Task: estimate the ML-DD-RSH-CAM result for Ga_Te in RbGa₈Ag₇Te₁₆ (No. 4) (remark: further charges may be stable).
Answer: acceptor ionization energy (-/0) 0.84 eV

Q: What does ML-r²SCAN with HSE06 band edges give for Ta_Te in RbTaTeO₆ (No. 163) (remark: further charges may be stable)?
A: The acceptor ionization energy (-/0) is 1.61 eV.

Task: estimate the ML-DD-RSH-CAM result for C_K in RbK₂AlAs₂ (No. 72) (remark: further charges may be stable).
Answer: acceptor ionization energy (-/0) 1.62 eV

Task: estimate the ML-hybrid DFT (HSE06) result for C_O in Sr₃InRhO₆ (No. 167) (remark: further charges may be stable).
Answer: acceptor ionization energy (-/0) 2.01 eV

Task: estimate the ML-r²SCAN with HSE06 band edges result for N_Se in CaZn₃Se₄ (No. 121) (remark: further charges may be stable).
Answer: acceptor ionization energy (-/0) 0.37 eV

Task: estimate the ML-hybrid DFT (HSE06) result for Ga_Ge in Bi₂GeO₅ (No. 36) (remark: further charges may be stable).
Answer: acceptor ionization energy (-/0) 0.51 eV

Task: estimate the ML-r²SCAN+rVV10 with HSE06 band edges result for Cr_Mg in Ba₂MgAs₂ (No. 36) (remark: further charges may be stable).
Answer: acceptor ionization energy (-/0) 0.85 eV

Task: estimate the ML-hybrid DFT (HSE06) result for Ba_Mg in BaMgSn₂Se₆ (No. 2) (remark: further charges may be stable).
Answer: acceptor ionization energy (-/0) 1.98 eV